Estimates, from a fitted model

For each compound: ML-estimated lattice constant a [Å]; ML-estimated elastic modulus [GPa]; ML-estimated formation enthalpy [eV atom⁻¹]
LuNiP (space group F-43m) = 5.319, 180, -1.21
Na$_4$O$_6$ (space group I-43d) = 7.23, 48, -1.07
LiYbAg$_2$P$_2$ (space group P-3m1) = 4.323, 100, -0.69
CdFe$_{0.3}$Cr$_{0.7}$O$_{2.62}$ (space group Pm-3m) = 5.493, 160, -1.82
EuAl2.1Ga1.9 (space group I4/mmm) = 4.335, 90, -0.47
EuFe$_{1.7}$Ru$_{0.3}$As$_2$ (space group I4/mmm) = 3.970, 90, -0.68
Sc$_2$Se$_{2.88}$Cr$_{0.12}$O$_9$ (space group P6$_3$/m) = 9.52, 39, -2.03
EuAlSiH (space group P3m1) = 4.061, 90, -0.53
AlCuCl$_6$ (space group R-3) = 6.71, 20, -1.23
Co$_2$Ti$_{0.68}$V$_{0.32}$Ge (space group Fm-3m) = 6.073, 220, -0.50
Bi$_3$Ca$_{3.22}$Gd$_{0.78}$ (space group I-43d) = 9.81, 58, -1.02
Pb$_{0.58}$Sn$_{0.42}$Te (space group Fm-3m) = 6.272, 62, -0.34
Mo$_3$Os$_{0.6}$Ru$_{0.4}$ (space group Pm-3n) = 5.014, 330, 0.00
LiBaMn (space group P4/nmm) = 4.678, 21, 0.04
BaNi$_4$Ir$_2$ (space group P4/ncc) = 6.36, 150, -0.13
Ca$_4$TiAs$_4$ (space group P-43n) = 9.72, 68, -1.21
Sr6Mg23P (space group Fm-3m) = 12.64, 46, -0.15
SrCr2P2 (space group I4/mmm) = 3.787, 100, -0.75
CsRh(SO$_4$)$_2$ (space group P-3) = 6.104, 59, -1.56
Hg$_3$HoSe$_4$Br (space group P6$_3$mc) = 7.78, 39, -0.83
Pr2PbGe2 (space group P4/mbm) = 7.68, 80, -0.80
GdV2 (space group Fd-3m) = 7.64, 66, 0.02
Sm2B(PO4)3 (space group P63/m) = 8.79, 110, -3.12
Fe3Co3Ni3Pd (space group Fm-3m) = 4.299, 170, -0.08
Pd$_2$CuF (space group F-43m) = 4.186, 90, -0.71
Co$_7$Ca$_3$O$_{15}$ (space group P6$_3$/mcm) = 6.118, 170, -1.77
Ba$_{0.3}$Sr$_{0.7}$LiF$_3$ (space group Pm-3m) = 4.067, 100, -3.81
CeSnPd$_2$ (space group Fm-3m) = 6.35, 77, -0.87
SbHF6 (space group R-3) = 5.805, 21, -2.23
Er4MgCu (space group F-43m) = 11.52, 61, -0.17
Cs$_2$ZnSe$_2$O$_6$ (space group R-3m) = 6.045, 43, -1.53
Mg$_2$SiOs$_5$B$_2$ (space group P4/mbm) = 8.48, 310, -0.25